Surrogate-model predictions

formula	space group	system	method	migration barrier [eV]
4H-silicon carbide	P6$_{3}$mc	Fe$_{i}$ migration, q=+1	estimated DFT-r2SCAN	2.35
diamond-cubic carbon	Fd$\bar{3}$m	Nb–vacancy pair moving on the C sublattice, q=0	estimated DFT-r2SCAN	7.85
zincblende indium phosphide	F$\bar{4}$3m	Mo$_{i}$ migration, q=+4	surrogate DFT-HSE06	1.86